Surrogate-model predictions

Crystal, Symmetry, System, Method, Remark, Result
baddeleyite-type HfO2, -, In at a Hf site paired with La on the Hf site, surrogate HSE06, -, stabilization energy of the pair in In_Hf(+1) + La_Hf(0) → In_Hf–La_Hf(+1) 1.25 eV
C, Fd-3m, substitutional Ga on the C site with one K atom in an interstitial position as its nearest neighbour, surrogate HSE06, -, Fermi-level-dependent binding energy at the conduction band's bottom 1.26 eV
α-Al2O3, -, Mg substituting for Al paired with Mg on the Al site, surrogate HSE06, -, fixed-charge binding energy (q = 0) 0.46 eV
Y2O3, -, "P(O) diffusing via V(O) in charge state -1, bixbyite", ML-predicted r2SCAN, -, migration barrier 2.9 eV
wurtzite GaN, -, As on the N sublattice next to one Sr atom in place of a host Ga atom, ML-estimated HSE06, -, charge-conserving binding energy for As_N(+1) + Sr_Ga(+1) + h⁺ → As_N–Sr_Ga(+3) 1.18 eV
diamond cubic Si, -, complex of vanadium at an interstitial site and H at an interstitial site, surrogate hybrid DFT (HSE06), -, pairing energy (> 0 is attractive) for H_i⁰ + vanadium_i⁺ ⇌ (H_i–vanadium_i)⁺ 1.86 eV
zinc-blende GaAs, -, Mg occupying one Ga site next to interstitial O, ML-predicted HSE06, -, binding energy (positive if they attract) (Fermi level at the conduction band's bottom) 0.3 eV
GaP, F-43m, "Mo(i) in charge state +1, zinc-blende", estimated r2SCAN, -, hopping barrier for long-range diffusion 1.1 eV
wurtzite AlN, P63mc, complex of the S-on-N substitution and one Te atom in place of a host N atom at nearest-neighbour separation, surrogate HSE06, -, binding energy (positive if they attract) (Fermi level at the conduction band's bottom) 0.49 eV
rutile SnO2, P42/mnm, one Sb atom in place of a host Sn atom adjacent to S occupying one O site, estimated HSE06, shallow levels aren't counted, transition level for +7/+5 relative to the VBM 0.45 eV
bixbyite In2O3, Ia-3, manganese substituting for indium next to a manganese atom occupying an indium site, ML-HSE06, -, fixed-charge binding energy for Mn_In(0) + Mn_In(+1) → Mn_In–Mn_In(+1) 0.32 eV
zircon-type HfSiO4, -, nearest-neighbour pair of an extra Ni atom between lattice sites and Zr at a site normally held by Si, ML-HSE06, -, complex binding energy for total charge -1 0.78 eV
beta-Si3N4, -, Ga_Si-V_N pair, ML-predicted HSE06, -, binding energy when E_F lies at the conduction band's bottom -1.05 eV
CaF2, Fm-3m, "Sb migration by the interstitial mechanism, fluorite-type, charge +3", estimated r2SCAN, -, diffusion barrier 1.94 eV
zinc-blende ZnSe, -, Ca_Zn-V_Se complex, ML-HSE06, -, stabilization energy of the pair in Ca_Zn(0) + v_Se(0) → Ca_Zn–v_Se(0) 0.56 eV
2H-WS2, P63/mmc, N on S's site next to P on W's site, ML-predicted HSE06, -, binding energy at E_F = the conduction band's bottom -0.58 eV
zinc-blende InP, F-43m, "Zn on In's site next to interstitial vanadium (V, which isn't a vacancy)", ML-estimated HSE06, shallow levels aren't counted, transition level above valence band (+2/+1) 0.74 eV
SiC, P63mc, "Mo substituting Si and migrating via a Si vacancy carrying total charge 0, 4H", surrogate r2SCAN, -, activation energy for migration 5.19 eV
wurtzite BeO, P63mc, one Co atom in an interstitial position as a nearest neighbour of Li at a site normally held by Be, ML-HSE06, shallow levels aren't counted, 0/-1 level relative to the VBM 7.97 eV
wurtzite ZnO, -, first-neighbour pair formed by Na at an interstitial site and the C_O substitutional defect, surrogate HSE06, -, pair binding energy at total charge +5 -1.2 eV
zinc-blende AlAs, -, nearest-neighbor pair of cadmium at an aluminum site and cadmium on the aluminum site, ML-estimated HSE06, shallow levels aren't counted, thermodynamic charge transition level (-1/-2) from the valence band 0.32 eV
HfZrO4, Pc, "first-neighbour pair formed by Mg occupying one Hf site and a vacancy left by a missing Hf atom, an ordered alloy", ML-HSE06, -, binding energy (Fermi level at the host's own trapped hole's level) 1.17 eV
GaSb, F-43m, "interstitial Be atoms carrying total charge +2, zinc-blende", estimated r2SCAN, -, activation energy for migration 0.5 eV
anatase TiO2, -, first-neighbour pair formed by Sr on the Ti sublattice and one S atom in place of a host O atom, estimated HSE06, -, stabilization energy of the pair in S_O(+6) + Sr_Ti(-2) → S_O–Sr_Ti(+4) 1.64 eV